Surrogate-model predictions

- h-BN in P63/mmc, Y on B's site next to interstitial Cu: surrogate HSE06 binding energy for E_F pinned at the conduction band's bottom 1.32 eV
- TiO2, Ni_Ti–V_Ti complex with charge +2, rutile: surrogate r2SCAN migration barrier 1.93 eV
- polar orthorhombic HfO2, calcium atom occupying a hafnium site beside calcium at a hafnium site: estimated HSE06 (remark: shallow levels aren't counted) -2/-4 thermodynamic level (from VBM) 1.77 eV
- HfZrO4 in Pc, single Sr atom replacing Hf adjacent to the Ba_Zr substitutional defect, an ordered alloy: ML-HSE06 (remark: shallow levels aren't counted) transition level above valence band (-2/-4) 1.95 eV
- diamond, interstitial Co next to interstitial O: ML-estimated HSE06 binding energy (positive if they attract) (Co_i(+1) + O_i(0) → Co_i–O_i(+1)) 1.14 eV
- cubic BAs, C_As-Nb_B complex: estimated HSE06 reaction energy gain for C_As(-1) + Nb_B(+2) → C_As–Nb_B(+1) 1.63 eV
- zinc-blende SiGe in F-43m, B at a Si site next to a Na_i interstitial, an ordered alloy: estimated HSE06 pair binding energy at total charge 0 0.34 eV
- rutile GeO2, nearest-neighbor pair of a Na atom at an interstitial site and Zn substituting for Ge: ML-HSE06 (remark: shallow levels aren't counted) 0/-1 thermodynamic level below the CBM 2.92 eV
- beta-Ga2O3 in C2/m, substitutional Na on the Ga site and the H interstitial side by side: ML-predicted HSE06 energy released by the reaction Na_Ga(+1) + H_i(+1) → Na_Ga–H_i(+2) 0.5 eV
- α-quartz SiO2, Be on Si's site next to Ca on Si's site: ML-estimated HSE06 binding energy when E_F lies at the valence band's top 2.71 eV
- 4H-SiC in P63mc, Sn on C's site next to a vacancy of Si: surrogate HSE06 (remark: shallow levels aren't counted) ε(+1/0) above the valence band maximum 0.85 eV
- c-Si, single Li interstitial next to one Sb atom in place of a host Si atom: estimated HSE06 binding energy (positive if they attract) (Sb_Si(+1) + Li_i(+1) + 2 e⁻ → Sb_Si–Li_i(0)) -0.1 eV